Estimated by a model fitted to DFT

tetragonal zirconium(IV) oxide (space group P4₂/nmc, no. 137), Zn hopping between interstitial positions, q=0; ML-estimated r2SCAN meta-GGA; migration barrier 1.25 eV
CaF2 (space group Fm-3m), In migration by the interstitial mechanism, fluorite-type, charge +3; ML-estimated r2SCAN meta-GGA; migration barrier 2.36 eV
β-gallium sesquioxide (space group C2/m, no. 12), Ni hopping between interstitial positions, q=0; ML-estimated r2SCAN meta-GGA; migration barrier 0.39 eV
zinc-blende boron monoarsenide (space group F4̄3m, no. 216), Au hopping between interstitial positions, q=+1; estimated HSE06 hybrid DFT; migration barrier 1.16 eV
zircon-type ZrSiO₄ (space group I4₁/amd, no. 141), V_{O}-mediated Cl_{O} diffusion, q=+3; ML-estimated r2SCAN meta-GGA; migration barrier 2.72 eV
zinc-blende boron nitride (space group F4̄3m, no. 216), Au hopping between interstitial positions, q=-1; ML-predicted HSE06 hybrid DFT; migration barrier 3.04 eV
α-quartz silicon(IV) oxide (space group P3₂21, no. 154), Ga hopping between interstitial positions, q=0; surrogate r2SCAN meta-GGA; migration barrier 0.62 eV
orthorhombic disilicon dinitride oxide (space group Cmc2₁, no. 36), Hf hopping between interstitial positions, q=+4; ML-estimated r2SCAN meta-GGA; migration barrier 1.57 eV
θ-aluminum(III) oxide (space group C2/m, no. 12), Fe hopping between interstitial positions, q=0; ML-HSE06 hybrid DFT; migration barrier 0.16 eV
garnet Y₃Al₅O₁₂ (space group Ia3̄d, no. 230), Te hopping between interstitial positions, q=0; estimated r2SCAN meta-GGA; migration barrier 0.73 eV
LaAlO3 (space group R-3c), Pd migration by the interstitial mechanism, rhombohedral, charge +2; estimated r2SCAN meta-GGA; migration barrier 2.3 eV
bixbyite yttrium sesquioxide (space group Ia3̄, no. 206), V_{Y}-mediated Cu_{Y} diffusion, q=-5; ML-estimated HSE06 hybrid DFT; migration barrier 2.12 eV
Sc2O3 (space group Ia-3), As migration by the vacancy mechanism, bixbyite, on O's site, paired with a vacancy of O, charge +1; ML-predicted r2SCAN meta-GGA; migration barrier 2.33 eV
zinc-blende indium monophosphide (space group F4̄3m, no. 216), Mo hopping between interstitial positions, q=+1; ML-estimated HSE06 hybrid DFT; migration barrier 1.11 eV
zircon-type hafnium(IV) silicate (space group I4₁/amd, no. 141), W hopping between interstitial positions, q=+3; ML-r2SCAN meta-GGA; migration barrier 1.09 eV
WC-type tantalum(III) nitride (space group P6̄m2, no. 187), V_{N}-mediated Ti_{N} diffusion; ML-r2SCAN meta-GGA; migration barrier 4.69 eV
β-trisilicon tetranitride (space group P6₃/m, no. 176), Fe hopping between interstitial positions, q=+2; ML-predicted r2SCAN meta-GGA; migration barrier 0.32 eV
zinc-blende aluminium arsenide (space group F4̄3m, no. 216), P hopping between interstitial positions, q=+3; ML-estimated HSE06 hybrid DFT; migration barrier 1.4 eV
zinc-blende ZnS (space group F4̄3m, no. 216), V_{Zn}-mediated Be_{Zn} diffusion, q=-2; estimated r2SCAN meta-GGA; migration barrier 1.53 eV
zinc-blende ZnTe (space group F4̄3m, no. 216), Ga hopping between interstitial positions, q=+3; ML-HSE06 hybrid DFT; migration barrier 1.04 eV
orthorhombic yttrium(III) fluoride (space group Pnma, no. 62), Ga hopping between interstitial positions, q=+3; ML-HSE06 hybrid DFT; migration barrier 1.63 eV
hexagonal lanthanum sesquioxide (space group P3̄m1, no. 164), V_{O}-mediated Ga_{O} diffusion, q=+1; ML-predicted r2SCAN meta-GGA; migration barrier 2.24 eV
zinc-blende cadmium(II) telluride (space group F4̄3m, no. 216), V_{Cd}-mediated Ta_{Cd} diffusion, q=+1; ML-r2SCAN meta-GGA; migration barrier 1.54 eV
monoclinic hafnium(IV) oxide (space group P2₁/c, no. 14), Fe hopping between interstitial positions, q=+2; ML-predicted HSE06 hybrid DFT; migration barrier 3.29 eV